# Learned estimates of DFT results for materials that may not exist

We ran an ML model of the study of adsorption in HSE06 (starting from r²SCAN's structures) on the (001) surface of Sr4GaAl3 (Pmm2) and found that its HSE06 ΔE_ads(H) is -0.5 eV.